Values estimated by a neural network (not first-principles results).

rhombohedral Ca3MgBr8 (R-3m, no. 166) was studied in ML-r²SCAN+rVV10, where its estimated energy gap equals 4.73 eV.